crystal & space group & case & method & remark & result \\
\hline
Fm$\bar{3}$m Rb$_{2}$SnCl$_{6}$(111) with a P4$_{1}$32 Nb$_{3}$Al$_{2}$C(110) overlayer & - & - & ML-r²SCAN+rVV10 with HSE06 band edges & this method failed a lab check & Schottky barrier height for electrons -0.06 eV \\
TaPd$_{6}$Pt & P4/mmm & - & ML-r²SCAN & - & G 78 GPa \\
amorphous SiO$_{2}$/HfO$_{2}$ with a mixed-oxide dipole layer (50% Ac, 50% Mo) & - & - & ML-r²SCAN & a learned potential made the glass; this method failed a lab check; the HfO2 is largely crystalline & V$_{t}$ shift -0.459 V \\
(110) Cu$_{4}$ZnS$_{4}$ surface & I$\bar{4}$2m & - & an ML model of the study of adsorption in HSE06+D4 (starting from r²SCAN's structures) & - & HSE06-D4 E$_{ad}$ of H -0.57 eV \\
P3121 IrGe4(0001) on Ama2 Sr2GeSe4(010), fit 3 & - & - & ML-r²SCAN+rVV10 with HSE06 band edges & this method failed a lab check & Schottky barrier height for electrons 0.87 eV \\
(101) TaCu$_{15}$Al$_{4}$ surface & P4/mmm & - & ML-r²SCAN & - & specific surface energy 1.87 J m⁻² \\
W$_{64}$Zr$_{31}$Zn$_{5}$ glass & - & - & ML-r²SCAN & a learned potential made the glass & formation energy per atom (E$_{form}$) 0.31 eV per atom \\
Fe3Ni4Ga & P-6m2 & - & ML-r²SCAN & - & room-temperature resistivity 7.2 μΩ cm \\
a-Al$_{2}$O$_{3}$ covered by Co$_{3}$W & - & - & ML-r²SCAN & a learned potential made the glass & rigid work of separation 1.82 J m⁻² \\
Cd(10$\bar{1}$0) contact to single-layer h-BN & - & - & ML-r²SCAN+rVV10 & - & unrelaxed W$_{sep}$ 0.31 J m⁻² \\
ZrNBr & R-3m & Te on Br's site & ML-r²SCAN+rVV10 with HSE06 band edges & further charges may be stable & ε(+1/0) − E$_{v}$ 0.65 eV \\
CuMoO4 & P-1 & Cu migration by the vacancy mechanism, charge: 2, path: the easiest & ML-HSE06 on a learned potential's paths & - & activation energy for migration 1.25 eV \\
Pt5PbS & P4/mmm & neutral Pt vacancy, Pt-rich & ML-GGA-PBEsol & - & ΔE$_{f}$ -0.20 eV \\
amorphous Si74Al16P10 oxide & - & - & ML-r²SCAN+rVV10 & a learned potential made the glass & density ρ 2.28 g/cm3 \\
Si$_{3}$O$_{4}$N$_{2}$H$_{2}$ & C2/c & N-site vacancy & ML-r²SCAN with HSE06 band edges & further charges may be stable & ε(0/-1) − E$_{v}$ 4.21 eV \\
amorphous Si$_{0.71}$Zr$_{0.17}$La$_{0.12}$O$_{1.031}$N$_{0.606}$ & - & - & ML-r²SCAN+rVV10 & a learned potential made the glass & formation energy per atom (E$_{form}$) -2.42 eV per atom \\